Output of a DFT surrogate for known or invented materials (not simulated directly).

GaSbZr₂ (P2₁/m), gallium vacancy hopping, path: the easiest
functional: ML-r2SCAN on a learned potential's paths
activation barrier for hopping: 1.14 eV

HoWO4Cl (C2/m), Cl migration by the vacancy mechanism, charge: -1, path: the easiest
functional: ML-r2SCAN on a learned potential's paths
activation barrier for hopping: 1.10 eV

Mn2CoSi (Imm2), Mn migration by the vacancy mechanism, path: the easiest
functional: ML-r2SCAN on a learned potential's paths
activation barrier for hopping: 0.86 eV

AgZn2Al (Pmm2), Ag migration by the vacancy mechanism, path: the easiest
functional: ML-r2SCAN on a learned potential's paths
activation barrier for hopping: 0.76 eV

FeNiO₂ (R-3m), oxygen vacancy hopping, path: the easiest
functional: ML-r2SCAN+U on a learned potential's paths
activation barrier for hopping: 1.92 eV

BaTi4O9 (Pmmn), Ba migration by the interstitial mechanism, charge: 2, path: the easiest
functional: ML-HSE06 on a learned potential's paths
activation barrier for hopping: 3.30 eV

Ba₃NaO₆Sb (R-3c), oxygen vacancy hopping, ion charge: -2, path: the easiest
functional: ML-r2SCAN on a learned potential's paths
activation barrier for hopping: 0.70 eV

AgBiMo₂O₈ (C2/m), interstitial silver (Agᵢ) diffusion, ion charge: 1, path: the easiest
functional: ML-HSE06 on a learned potential's paths
activation barrier for hopping: 0.80 eV

C₂TaTi (R-3m), interstitial titanium (Tiᵢ) diffusion, path: the easiest
functional: ML-r2SCAN on a learned potential's paths
activation barrier for hopping: 1.18 eV

HfN₄W₂ (Pmc2₁), nitrogen vacancy hopping, path: the easiest
functional: ML-r2SCAN on a learned potential's paths
activation barrier for hopping: 2.73 eV

Au₂Pd (P4/nmm), gold vacancy hopping, path: the easiest
functional: ML-r2SCAN on a learned potential's paths
activation barrier for hopping: 0.67 eV

C3H6KNO5 (P21/c), O migration by the vacancy mechanism, charge: -2, path: the easiest
functional: ML-r2SCAN on a learned potential's paths
activation barrier for hopping: 0.75 eV

O₁₃Ru₄Tl₄ (P-3m1), interstitial oxygen (Oᵢ) diffusion, path: the easiest
functional: ML-r2SCAN on a learned potential's paths
activation barrier for hopping: 1.13 eV

MgSe (F-43m), magnesium vacancy hopping, ion charge: 2, path: the easiest
functional: ML-HSE06 on a learned potential's paths
activation barrier for hopping: 0.77 eV

MgNb₂O₄ (Pbcm), magnesium vacancy hopping, ion charge: 2, path: the easiest
functional: ML-HSE06 on a learned potential's paths
activation barrier for hopping: 0.73 eV

NTiZr₂ (Immm), nitrogen vacancy hopping, path: the easiest
functional: ML-r2SCAN on a learned potential's paths
activation barrier for hopping: 2.49 eV

Cu₃S₄Sb (I-42m), copper vacancy hopping, path: the easiest
functional: ML-r2SCAN on a learned potential's paths
activation barrier for hopping: 0.90 eV

KO₁₀Tl₇U₂ (P1), uranium vacancy hopping, ion charge: 2, path: the easiest
functional: ML-HSE06 on a learned potential's paths
activation barrier for hopping: 2.28 eV

Ni7Fe22O40 (P-1), Ni migration by the vacancy mechanism, charge: 1, path: the easiest
functional: ML-HSE06 on a learned potential's paths
activation barrier for hopping: 1.57 eV

C₆Na (P6₃/mmc), interstitial sodium (Naᵢ) diffusion, path: the easiest
functional: ML-r2SCAN on a learned potential's paths
activation barrier for hopping: 0.46 eV

CoPd₃ (I4/mmm), palladium vacancy hopping, path: the easiest
functional: ML-r2SCAN on a learned potential's paths
activation barrier for hopping: 0.90 eV

TlScW2O8 (P-3m1), Tl migration by the interstitial mechanism, charge: 2, path: the easiest
functional: ML-r2SCAN on a learned potential's paths
activation barrier for hopping: 0.40 eV

Ni₃Zr₅ (I4/mcm), zirconium vacancy hopping, path: the easiest
functional: ML-r2SCAN on a learned potential's paths
activation barrier for hopping: 0.51 eV

TiTe2 (P42/mnm), Te migration by the vacancy mechanism, path: the easiest
functional: ML-r2SCAN on a learned potential's paths
activation barrier for hopping: 0.85 eV